Machine-learning estimates for materials that may not exist (not calculations)

When Pt(111) on SiO2(100) (rutile structure) is calculated with ML-r2SCAN+rVV10 with HSE06 band edges, the n-SBH is 3.26 eV.
When Ru(0001) on top of pseudobrookite-structured Ta₃N₅(110) is calculated with ML-r2SCAN+rVV10 with HSE06 band edges, the n-SBH is 0.56 eV.
We ran ML-r2SCAN+rVV10 with HSE06 band edges on Al(111) on top of In₂O₃(011̄2) (corundum type) and found that its n-SBH is -0.58 eV.
We ran ML-r2SCAN+rVV10 with HSE06 band edges on Cr(110) on top of Sn-terminated orthorhombic perovskite-structured SrSnO₃(010) and found that its n-SBH is 0.17 eV.
When Fe(110) on top of HfO₂(1̄11) (baddeleyite type) is calculated with ML-r2SCAN+rVV10 with HSE06 band edges, the n-SBH is 1.89 eV.
When TiN(001) on top of HfO₂(110) (polar orthorhombic hafnia type) is calculated with ML-r2SCAN+rVV10 with HSE06 band edges, the n-SBH is 2.04 eV.
When Sn(100) on YAlO3(010) (orthorhombic perovskite structure) is calculated with ML-r2SCAN+rVV10 with HSE06 band edges, the n-SBH is 3.80 eV.
When CuPd(110) on ZrSiO4(101) (zircon structure) is calculated with ML-r2SCAN+rVV10 with HSE06 band edges, the n-SBH is 3.42 eV.
When Ag(111) on top of wurtzite-structured BeO(112̄0) is calculated with ML-r2SCAN+rVV10 with HSE06 band edges, the n-SBH is 4.98 eV.
We ran ML-r2SCAN+rVV10 with HSE06 band edges on Ir(111) on top of K2NiF4-structured Sr₂TiO₄(001) and found that its n-SBH is 1.28 eV.
When Li(110) on SiC(10−10) (4H structure) is calculated with ML-r2SCAN+rVV10 with HSE06 band edges, the n-SBH is 1.70 eV.
When Nb(110) on top of scheelite-structured CaWO₄(001) is calculated with ML-r2SCAN+rVV10 with HSE06 band edges, the n-SBH is 1.14 eV.
When K(110) on TiO2(110) (rutile structure) is calculated with ML-r2SCAN+rVV10 with HSE06 band edges, the n-SBH is 0.31 eV.
When Na(110) on top of orthorhombic perovskite-structured LaScO₃(100) is calculated with ML-r2SCAN+rVV10 with HSE06 band edges, the n-SBH is 1.45 eV.
We ran ML-r2SCAN+rVV10 with HSE06 band edges on Pt3Sn(111) on Ca-ended CaTiO3(010) (orthorhombic perovskite structure) and found that its n-SBH is 1.45 eV.
When Bi(0001) on top of fluorite-structured PbF₂(110) is calculated with ML-r2SCAN+rVV10 with HSE06 band edges, the n-SBH is 2.53 eV.
When In(101) on top of rock salt-structured KBr(001) is calculated with ML-r2SCAN+rVV10 with HSE06 band edges, the n-SBH is 2.29 eV.
When Re(0001) on top of rock salt-structured CaO(001) is calculated with ML-r2SCAN+rVV10 with HSE06 band edges, the n-SBH is 2.47 eV.
When CuZn(110) on MgO(001) (rock salt structure) is calculated with ML-r2SCAN+rVV10 with HSE06 band edges, the n-SBH is 3.98 eV.
We ran ML-r2SCAN+rVV10 with HSE06 band edges on Ga(010) on top of wurtzite-structured BeO(101̄0) and found that its n-SBH is 5.27 eV.
We ran ML-r2SCAN+rVV10 with HSE06 band edges on Ce(111) on top of fluorite-structured ThO₂(111) and found that its n-SBH is 1.42 eV.
When Os(0001) on AlN(11−20) (wurtzite structure) is calculated with ML-r2SCAN+rVV10 with HSE06 band edges, the n-SBH is 3.16 eV.
We ran ML-r2SCAN+rVV10 with HSE06 band edges on Pd(001) on top of antifluorite-structured Li₂O(111) and found that its n-SBH is 4.75 eV.
When Ta(110) on top of β-YF3-structured YF₃(001) is calculated with ML-r2SCAN+rVV10 with HSE06 band edges, the n-SBH is 3.51 eV.
We ran ML-r2SCAN+rVV10 with HSE06 band edges on Pd(111) on top of BN(110) (zinc blende type) and found that its n-SBH is 3.16 eV.
We ran ML-r2SCAN+rVV10 with HSE06 band edges on Sb(0001) on Sr-ended SrZrO3(101) (orthorhombic perovskite structure) and found that its n-SBH is 3.15 eV.
When Os(0001) on AlN(10−10) (wurtzite structure) is calculated with ML-r2SCAN+rVV10 with HSE06 band edges, the n-SBH is 3.28 eV.
We ran ML-r2SCAN+rVV10 with HSE06 band edges on Ag(111) on CaTiO3(100) (orthorhombic perovskite structure) and found that its n-SBH is 0.29 eV.
We ran ML-r2SCAN+rVV10 with HSE06 band edges on Au(111) on top of Ca-terminated orthorhombic perovskite-structured CaTiO₃(010) and found that its n-SBH is 2.15 eV.
When Ga(010) on top of rhombohedral trifluoride-structured AlF₃(112̄0) is calculated with ML-r2SCAN+rVV10 with HSE06 band edges, the n-SBH is 2.17 eV.
We ran ML-r2SCAN+rVV10 with HSE06 band edges on Sn(100) on top of zircon-structured ZrSiO₄(100) and found that its n-SBH is 1.87 eV.
We ran ML-r2SCAN+rVV10 with HSE06 band edges on Sn(100) on top of thortveitite-structured Y₂Si₂O₇(110) and found that its n-SBH is 2.50 eV.